Machine-learning estimates, not calculations

silicon, phosphorus on the silicon site beside silver on the silicon site by estimated HSE06 (remark: shallow levels aren't counted) → distance of the 0/-1 level below the conduction band 0.29 eV